Estimated by a model fitted to DFT

| Compound | Method | Remark | W_sep [J/m^2] |
|---|---|---|---|
| orthorhombic NiSi(001)/cubic NbO(110) stack | ML-estimated r2SCAN+rVV10 | - | 2.27 |
| P4/mmm CuAu(110) on I222 Ag2BaSnS4(100) | ML-estimated r2SCAN+rVV10 | this method failed a lab check: work of separation | 1.15 |
| tetragonal CoSn₂(110)/hexagonal Mg(101̄0) stack | ML-estimated r2SCAN+rVV10 | - | 1.64 |
| tetragonal Dy₂O₂Te(103)/cubic Rb₂Te(110) stack | ML-estimated r2SCAN+rVV10 | - | 0.4 |
| cubic NdB₆(111)/rhombohedral MgAl₂Se₄(0001) stack | ML-estimated r2SCAN+rVV10 | this method failed a lab check: work of separation | 0.31 |
| P4/nmm TaMoN(001) on I4/mcm Ni2B(211) | ML-estimated r2SCAN+rVV10 | - | 2.55 |
| P-6m2 LiPd(10-10) on P-3m1 NiTe2(0001) | ML-estimated r2SCAN+rVV10 | - | 1.84 |
| orthorhombic perovskite-structured CaSnO₃(001) covered by Cu(001) | ML-estimated r2SCAN+rVV10 | this method failed a lab check: a work of adhesion's change between two substrates | 1.52 |
| cubic PtP₂(100)/PuBr3-type DyCl₃(001) stack | ML-estimated r2SCAN+rVV10 | - | 0.39 |
| monoclinic HfO₂(111̄)/wurtzite CuI(101̄0) stack | ML-estimated r2SCAN+rVV10 | - | 0.46 |
| cubic ZrRu(100)/orthorhombic GeAsSe(001) stack | ML-estimated r2SCAN+rVV10 | this method failed a lab check: work of separation | 2.86 |
| Pm-3m Sc3InN(110) on P-4m2 InGaSb2(112) [zincblende (110)] | ML-estimated r2SCAN+rVV10 | this method failed a lab check: work of separation | 2.02 |
| Pnma Sb2Se3(100) on R-3m NaYS2(10-14) | ML-estimated r2SCAN+rVV10 | - | 0.33 |
| orthorhombic GeS(100)/monoclinic MgV₂O₆(001) stack | ML-estimated r2SCAN+rVV10 | - | 0.31 |
| cubic Laves phase ScNi₂(100)/hexagonal Tc(101̄1) stack | ML-estimated r2SCAN+rVV10 | - | 4.49 |
| SiO₂(001) [P4₁2₁2]/trigonal CaZn₂As₂(0001) stack | ML-estimated r2SCAN+rVV10 | - | 1.13 |
| hexagonal WC(112̄0)/tetragonal Mo₅Si₃(101) stack | ML-estimated r2SCAN+rVV10 | - | 5.48 |
| Pm-3m NdCd(110) on Fm-3m ScAs(100) | ML-estimated r2SCAN+rVV10 | - | 1.46 |
| trigonal Se(101̄0)/cubic K₂O(111) stack | ML-estimated r2SCAN+rVV10 | - | 0.41 |
| P63/mmc NiSb(10-10) on Pna21 ZnSiN2(120) | ML-estimated r2SCAN+rVV10 | this method failed a lab check: work of separation | 1.28 |
| Li(110) on LiF(110) (rock salt structure) | ML-estimated r2SCAN+rVV10 | this method failed a lab check: a work of adhesion's change between two substrates | 0.8 |
| SiO₂(110) (rutile type) covered by Tl(0001) | ML-estimated r2SCAN+rVV10 | this method failed a lab check: a work of adhesion's change between two substrates | 0.63 |
| P63/m Nb3Te4(10-10) on Pnma Co2Si(100) | ML-estimated r2SCAN+rVV10 | - | 2.79 |
| face-centered cubic Au(100)/rhombohedral LiCoO₂(101̄4) stack | ML-estimated r2SCAN+rVV10 | this method failed a lab check: work of separation | 1.08 |